Machine-learning estimates, not calculations

crystal	symmetry	case	theory	result
4H-SiC	P6<sub>3</sub>mc	N<sub>i</sub>-Cl<sub>C</sub> pair	ML-estimated HSE	binding energy (positive if they attract) (Cl_C(+2) + N_i(0) → Cl_C–N_i(+2)) 2 eV
diamond cubic Si	Fd-3m	Be<sub>i</sub>-Be<sub>i</sub> pair	ML-HSE	binding energy (positive if they attract) (Be_i(0) + Be_i(+2) → Be_i–Be_i(+2)) 1.14 eV
monoclinic HfO<sub>2</sub>	-	Ti<sub>Hf</sub>-As<sub>O</sub> pair	ML-estimated HSE	binding energy (positive if they attract) (between neutral defects) 0.8 eV
theta-Al<sub>2</sub>O<sub>3</sub>	-	Zn<sub>Al</sub>-Ca<sub>Al</sub> pair	ML-HSE	binding energy (positive if they attract) (between neutral defects) 0.48 eV